1. V5Pd51In8 (I4mm): ML-r²SCAN minimum plasma energy ħω_p 1.76 eV
2. Ba3Fe (Cmcm): ML-r²SCAN minimum plasma energy ħω_p 0.94 eV
3. CaMo2GeSi (I4mm): ML-r²SCAN minimum plasma energy ħω_p 2.18 eV
4. Ta3Mo2Ir (Cmmm): ML-r²SCAN minimum plasma energy ħω_p 4.15 eV
5. Pt2O2Cl5 (C2/m): ML-r2SCAN+U minimum plasma energy ħω_p 0.13 eV
6. CaMg2In2 (I4/mmm): ML-r²SCAN minimum plasma energy ħω_p 4.70 eV
7. Sr4Sc3Si (Pmm2): ML-r²SCAN minimum plasma energy ħω_p 0.59 eV
8. Ba2GaSr3O7 (Pmmm): ML-r²SCAN minimum plasma energy ħω_p 0.68 eV
9. HfZrZnGe (I-4m2): ML-r²SCAN minimum plasma energy ħω_p 3.16 eV
10. Np2Fe4Si9Ge3 (C2/m): ML-r²SCAN minimum plasma energy ħω_p 0.93 eV
11. LaAu3Sn2 (Immm): ML-r²SCAN minimum plasma energy ħω_p 2.76 eV
12. Ca2PdInO6 (R-3m): ML-r²SCAN minimum plasma energy ħω_p 0.74 eV
13. Ba2Sr15ZrV12 (P3): ML-r²SCAN minimum plasma energy ħω_p 0.76 eV
14. NiGa3Al (P-3m1): ML-r²SCAN minimum plasma energy ħω_p 5.71 eV
15. CaAu4Nb (R3m): ML-r²SCAN minimum plasma energy ħω_p 2.91 eV
16. Mn2CuPt (Pm): ML-r²SCAN minimum plasma energy ħω_p 2.71 eV